Machine-learning estimates, not calculations

Within estimated HSE06, the nearest-neighbour configuration of interstitial Ga and Ge substituting for Ga in β-Ga2O3 (remark: shallow levels aren't counted) is found to have a +2/0 level, VBM-referenced of 4 eV.